Compound	Symmetry	System	Method	Remark	Result
hexagonal WVTe4	No. 187	-	ML-r²SCAN+rVV10	-	E-modulus 59 GPa
monoclinic Pb3CuBr8	No. 12	-	ML-r²SCAN+U+rVV10	-	density-of-states mass of conduction electrons 7.0 mₑ
triclinic Bi3FeK2S	No. 2	-	ML-r²SCAN+rVV10	-	absolute spin polarisation at the Fermi level 0.4 %
triclinic SnZn3Be2SrSe8	No. 2	-	ML-r²SCAN	-	Eg (r2SCAN, no SOC) 1.47 eV
monoclinic GaZn3MgAsS4	No. 14	-	ML-r²SCAN+rVV10 shifted to the HSE06 gap	-	long-wavelength refractive-index anisotropy 0.036
monoclinic GaRuMnMg	No. 13	-	ML-r²SCAN	-	400–700 nm absorption cross section per volume of a sphere in water in the small-particle limit 13.4 μm²/μm³
Pb5ZrTi4O15	Cmm2	N on O's site, in the growth that favours it most	ML-r²SCAN with HSE06 band edges	further charges may be stable	energy of formation for net charge +2 with the electron chemical potential at the VBM 2.14 eV
tetragonal HfCaN2	No. 129	-	ML-r²SCAN	-	αe 1.32
cubic ScNaCs2I6	No. 225	-	ML-r²SCAN+rVV10 shifted to the HSE06 gap	-	α at 589 nm (direct transitions only) 0.0 per μm
monoclinic Bi2La2BaB2O10	No. 5	-	ML-r²SCAN	-	formation energy per atom including spin-orbit coupling -2.67 eV/atom
monoclinic C14H10AgN5O3S2	No. 13	-	ML-r²SCAN shifted to the HSE06 gap	-	Abbe coefficient 11.6
junction between Ga0.125In0.875As and AlSb0.375As0.625 grown on InAs(110)	-	-	ML-HSE06 + spin-orbit coupling	-	estimated energy gap of AlAs0.625Sb0.375 1.28 eV
CeHfFe3Si2Ir	Cmcm	-	ML-r²SCAN	-	spectral reflectance R(λ) at 633 nm 53.7 %
orthorhombic LiNaTe2As2	No. 63	-	ML-r²SCAN+rVV10 and r²SCAN	-	second-order elastic constant C33 55 GPa
Y2CdSe4	Cmc21	-	ML-r²SCAN shifted to the HSE06 gap	-	optical constant n at 589 nm 2.81
trigonal Tl6CaP2Br5F13	No. 162	-	ML-r²SCAN + spin-orbit coupling	-	spin splitting of the valence band 0.00 meV